A fitted model's guesses for materials that may not exist (not first-principles results):

| Crystal | Symmetry | System | Theory | Result |
|---|---|---|---|---|
| triclinic Ag2HfO5Ti(101) surface | P1, no. 1 | - | ML-RPBE | H adsorption energy (RPBE) -0.1 eV |
| Pd13Al5 | C2/m | (131) surface | an ML model of the study of adsorption in HSE06 (starting from r²SCAN's structures) | DFT-HSE06 adsorption energy of atomic hydrogen -0.6 eV |